Surrogate-model predictions for materials that may not exist (not first-principles results).

With ML-HSE, we obtain for a (11-2)-oriented surface of H4O8P2Sr in P1 (from the bulk band edges) an E_vac − E_VBM of 8.80 eV.
With ML-r²SCAN, we obtain for As2HfSc in I41/amd a ΔEf of -1.37 eV/atom.